Estimates, from a fitted model

# ML-estimated lattice constant a [ångströms]; ML-estimated formation enthalpy [eV/atom]
CaRuIrO6 [P312]: 5.03, -1.49
Cs3TaCl8 [P63mc]: 9.7, -2.04
YbRh1.4Fe0.6Si2 [I4/mmm]: 4.13, -0.90
Ba0.42Ni4Sb7.25Sn4.75 [Im-3]: 10.0, -0.25
TmPd4Al8 [I4/mmm]: 7.9, -0.74
K3MgC2BrO6 [Fd-3m]: 10.4, -2.11
Y6SO12 [R-3]: 9.8, -3.55
DyPt2Ge2 [I4/mmm]: 4.28, -0.89
CsAlP2H2O8 [P-3m1]: 6.16, -2.47
EuMnSbO [P4/nmm]: 4.10, -1.74
CeMnAlNi [Fm-3m]: 7.2, -0.41
YMn0.972Cr2.268Zn14.77In3.99 [Fd-3m]: 11.8, -0.16
Ba2Nd0.84Mn0.16MoO6 [I4/m]: 6.5, -2.94
LiLaNb2Se7 [P4/mmm]: 5.72, -1.23
Cd0.97Mn0.03GeAs2 [I-42d]: 6.00, -0.11
Lu0.7Tb0.3VO4 [I41/amd]: 7.2, -3.15
Ti2Si [P63/mmc]: 5.94, -0.71
SrPrO2 [R-3m]: 3.89, -3.12
OSW [P63/mmc]: 3.18, -1.41
YCu2.19Ga9.81 [I4/mmm]: 6.15, -0.26
AgY2S3Cl [Fm-3m]: 9.6, -1.94
Yb2PbRu2 [P42/mnm]: 7.6, -0.35
SmNi0.2Rh1.8Si2 [I4/mmm]: 4.02, -1.07
K5NiP2 [P63/mmc]: 5.52, -0.39
Tl2MnGeSe4 [I-42m]: 8.2, -0.50
Na0.1088Li1.2512Ni0.79N [P6/mmm]: 4.41, -0.39
ZnNiW3O8 [P63mc]: 5.36, -1.87
GeIn4Y3 [I4/mcm]: 8.4, -0.68
CrBe13 [Fm-3c]: 8.3, -0.07
MnBi0.8Sb1.2Te4 [R-3m]: 4.23, -0.25
ErCAu2 [Fm-3m]: 5.01, -0.33
Ni0.481Fe2.4889Nd0.0251O4 [Fd-3m]: 8.2, -1.67